| crystal | symmetry | functional | estimated band-gap energy [eV] |
|---|---|---|---|
| Sc5Co | C2/m | ML-r2SCAN meta-GGA | 0.00 |
| Ti3Ni8WAu4 | P-4 | ML-r2SCAN meta-GGA | 0.00 |